Estimates, from a fitted model

"Sc$_{3}$PO$_{6}$","ML-estimated bulk modulus","126 GPa"
The ML-estimated bulk modulus K of Mg$_{0.9}$Ca$_{0.1}$O (room temperature) is 160 gigapascals.